Properties predicted by machine learning (not first-principles results).

## P42/mnm MgH2(110) on I-4 Cu2ZnSnS4(001)
ML-r²SCAN+rVV10 with HSE06 band edges results
valence-band offset (MgH2 minus Cu2ZnSnS4): -2.29 eV

## Ti-Pt-Rh compound Ti6Pt7Rh16 (space group P3121)
ML-r²SCAN results
electron-phonon resistivity at 300 K: 44.2 μΩ-cm

## a-Sb-Se-As (40 at.% Se and 13 at.% As, balance Sb)
ML-r²SCAN+D3 results
remark: a learned potential made the glass
formation energy E_f: -0.08 eV atom⁻¹

## junction between SiGe (Ge content 87.5%) and SiGe (Ge content 37.5%), pseudomorphic on In0.3125Ga0.6875As0.9375P0.0625(001)
ML-HSE06+SOC results
remark: this method failed a lab check
valence-band offset (Si0.125Ge0.875 minus Si0.625Ge0.375): 0.28 eV

## C10H14ClI3O2 (space group Cc)
ML-r²SCAN+rVV10 results
effective mass of a hole (m*_h): 5.7 m_e

## LaBiZnO4 (space group P-1)
ML-HSE06 results
estimated band gap E_g: 3.90 eV

## Ca3GeO (space group Pnma), As on Ge's site
an ML model of the study of a defect (r²SCAN, against HSE06's band edges) results
remark: further charges may be stable
defect formation energy (DFE) with E_F at the center of the band gap, under defect-favoring growth conditions: 0.29 eV

## zirconium platinum silicide (Zr4PtSi) (space group P4/mcc), (0 0 1)-oriented surface
ML-r²SCAN results
E_surf: 1.94 J m-2

## Ca-Ir-Ga compound Ca4IrGa (space group C2/c)
ML-r²SCAN results
bulk modulus: 33.5 GPa

## neodymium iridium sulfide (Nd2IrS) (space group R-3m)
ML-r²SCAN+rVV10 results
bulk modulus: 94 GPa

## CuAu(101) on PbF2(111) (fluorite structure)
ML-r²SCAN+rVV10 results
remark: this method failed a lab check
work of interfacial separation per unit area: 0.62 J m-2

## magnesium zinc sulfide (MgZn4S5) (space group P3m1)
ML-r²SCAN+rVV10 results
isotope-pure κ_ph at T = 300 K, averaged over directions (BTE, r2SCAN): 20.4 W/(m·K)

## TiGa4InSc3SrO15 (space group C2)
an ML model of an optimally tuned hybrid with spin-orbit coupling results
estimated band gap E_g: 5.68 eV

## ZnSi(BO3)2 (space group R-3), temperature: 300
ML-r²SCAN results
isotope-pure κ_ph at T = 300 K, averaged over directions (BTE, r2SCAN): 14.8 W/(m·K)

## CaSr4Cl5F5 (space group Immm)
ML-r²SCAN+rVV10 results
conduction-band effective mass: 0.59 m_e

## Al9Sb5Te6 (space group Pmm2)
ML-r²SCAN+rVV10 results
estimated band gap E_g: 1.09 eV

## Sm-Au-Bi compound Sm3Au3Bi4 (space group I-43d), Sn-for-Bi substitution, optimal growth conditions for forming the defect
ML-r²SCAN+rVV10 with HSE06 band edges results
remark: further charges may be stable
midgap formation energy: 0.22 eV

## FeSi3Pb2O9 (space group P4mm)
ML-r²SCAN+U results
heat of formation: -2.43 eV atom⁻¹

## GaBi2SbAs (space group R3m)
ML-r²SCAN+rVV10 results
bulk modulus: 37.4 GPa

## Ta-Zn-Ga-Ru compound Ta3Zn9GaRu12 (space group P4mm), (1 1 2)-oriented surface
ML-RPBE results
adsorption energy of atomic carbon at the GGA-RPBE level: 1.50 eV

## Sr (111)/NaF (110) (rock salt structure)
ML-r²SCAN+rVV10 with HSE06 band edges results
electron injection barrier: 1.25 eV

## Rh (111)/PdSi (011) (MnP structure)
ML-r²SCAN+rVV10 results
remark: this method failed a lab check
work of interfacial separation per unit area: 4.06 J m-2

## β-Al1.25Ga0.75O3/β-Al1.5In0.5O3 on β-Al0.5In0.25Ga1.25O3(001)
an ML model of a dielectric-dependent hybrid+SOC results
remark: this method failed a lab check
valence-band offset (β-Al1.25Ga0.75O3 minus β-Al1.5In0.5O3): 0.07 eV

## ZnSe0.6875Te0.3125/AlAs on Zn0.125Mg0.875Se(001)
ML-HSE06+SOC results
remark: this method failed a lab check
conduction-band offset (AlAs minus ZnSe0.6875Te0.3125): 0.06 eV